Surrogate-model predictions

- rutile TiO2 (P42/mnm), N on the O sublattice and a single Mn atom replacing Ti side by side: ML-predicted HSE06 (remark: shallow levels aren't counted) E_C − ε(+4/+3) 1.83 eV
- ZrO2 (P42/nmc), interstitial Mn atom in the +4 charge state, tetragonal: estimated HSE06 hopping barrier for long-range diffusion 2.42 eV
- alpha-quartz SiO2, one Ca atom in place of a host Si atom next to Sn substituting for Si: ML-predicted HSE06 pair binding energy for a Fermi level at the conduction band's bottom -1.54 eV
- BeO (P63mc), Ga migration by the interstitial mechanism, wurtzite, charge +3: ML-HSE06 diffusion barrier 1.41 eV
- α-Al2O3, one Mg atom in place of a host Al atom immediately neighbouring substitutional B on the Al site: ML-HSE06 binding energy of the pair in charge state -3 -0.5 eV
- wurtzite AlN (P63mc), interstitial Co atom with one Ca atom in place of a host Al atom as its nearest neighbour: ML-HSE06 (remark: shallow levels aren't counted) ε(+1/0) − E_V 2.28 eV
- HfSiO4 (I41/amd), Lu on the Si sublattice and a single O vacancy on neighbouring sites: ML-predicted HSE06 binding energy associated with Lu_Si(0) + v_O(+2) → Lu_Si–v_O(+2) 2.15 eV
- MgO (Fm-3m), Ag migration by the interstitial mechanism, rock-salt, charge +2: ML-r2SCAN energy barrier for diffusion (excluding formation) 1.18 eV
- polar orthorhombic HfO2, Sn_Hf-F_i pair: ML-predicted HSE06 association energy for Sn_Hf(0) + F_i(+1) → Sn_Hf–F_i(+1) 0.13 eV
- fluorite CeO2, nearest-neighbor pair of a fluorine interstitial and carbon replacing a cerium atom: ML-HSE06 stabilization energy of the pair in C_Ce(-2) + F_i(-1) → C_Ce–F_i(-3) 0.75 eV
- beta-Si3N4, Li occupying one Si site next to a single Al atom replacing Si: ML-predicted HSE06 binding energy at E_F = the valence band's top 0.68 eV
- diamond cubic Si (Fd-3m), Hf_Si-Mn_i complex: ML-estimated HSE06 fixed-charge binding energy for Hf_Si(0) + Mn_i(+2) → Hf_Si–Mn_i(+2) 0.45 eV
- SiC (F-43m), N_int in charge state -1, 3C: surrogate r2SCAN migration barrier 2.31 eV
- tetragonal SrTiO3, interstitial Re atom in charge state +2: ML-predicted HSE06 migration energy 2.26 eV
- ZnTe, Sb on interstitial sites, q = +3, zinc-blende: estimated HSE06 long-range migration barrier 1.12 eV
- CuAu-I ordered InGaAs2 (P-4m2), Si on In's site next to interstitial vanadium (V, which isn't a vacancy), an ordered alloy: estimated hybrid DFT (HSE06) (remark: shallow levels aren't counted) (2+/+) thermodynamic transition level below the conduction band edge 0.1 eV
- bixbyite In2O3, complex of an extra Na atom between lattice sites and the I-on-O substitution at nearest-neighbour separation: estimated HSE06 (remark: shallow levels aren't counted) +4/+2 level, VBM-referenced 0.28 eV
- Si2N2O (Cmc21), complex of substitutional scandium on the silicon sublattice and an extra, interstitial beryllium atom: ML-predicted HSE06 pair binding energy (Sc_Si(-1) + Be_i(0) → Sc_Si–Be_i(-1)) 0.6 eV
- Hf0.5Zr0.5O2 in hafnia's polar orthorhombic form, with Hf and Zr in alternate (001) planes, N-on-O substitution next to K substituting for Hf: estimated HSE06 (remark: shallow levels aren't counted) +2/+1 thermodynamic level below the CBM 3.91 eV
- rhombohedral perovskite LaAlO3, nearest-neighbor pair of yttrium at an aluminum site and strontium at a lanthanum site: ML-HSE06 fixed-charge binding energy (q = +1) 0.36 eV
- WSe2 (P63/mmc), Ru on interstitial sites [+1], bulk 2H: ML-HSE06 rate-limiting migration barrier 1.25 eV
- hexagonal La2O3, F_O-Cr_i pair: ML-estimated HSE06 (remark: shallow levels aren't counted) +5/+4 level, VBM-referenced 1.22 eV
- bixbyite Y2O3, Ba_Y bound to a nearest-neighbour Y vacancy with charge -4: ML-estimated r2SCAN long-range migration barrier 2.67 eV
- SnO, S on O moving with a neighbouring V_O, q = +2, tetragonal: ML-estimated HSE06 migration energy 1.57 eV
- hexagonal GaN, Hf_Ga-Na_Ga pair: ML-estimated HSE06 binding energy for all-neutral constituents 3.32 eV
- zinc-blende GaSb, F on Sb's site next to Ga on Sb's site: ML-estimated HSE06 binding energy associated with F_Sb(+2) + Ga_Sb(-2) → F_Sb–Ga_Sb(0) 0.93 eV
- zinc-blende InP, nearest-neighbor pair of Cu substituting for In and substitutional Cd on the In sublattice: ML-predicted HSE06 (remark: shallow levels aren't counted) distance of the 0/-1 level below the conduction band 1.16 eV
- wurtzite ZnO, Mo on Zn's site next to interstitial Cr: surrogate HSE06 binding energy (positive if they attract) (Mo_Zn(+2) + Cr_i(+1) → Mo_Zn–Cr_i(+3)) -0.74 eV
- sphalerite ZnSe, Be substituting for Zn next to Nb at a Zn site: ML-HSE06 binding energy (positive if they attract) (Be_Zn(0) + Nb_Zn(-1) → Be_Zn–Nb_Zn(-1)) 0.05 eV
- rutile GeO2, mobile interstitial Pd with charge 0: ML-HSE06 long-range migration barrier 0.37 eV
- β-Ga2O3 (C2/m), Li_i defect adjacent to one H atom in an interstitial position: ML-HSE06 binding energy (positive if they attract) (Fermi level at mid-gap) -0.23 eV
- InGaZnO4 (P2/m), extra, interstitial cobalt atom beside a missing gallium atom, an ordered alloy: ML-HSE06 binding energy for v_Ga(0) + Co_i(+2) → v_Ga–Co_i(+2) 2.44 eV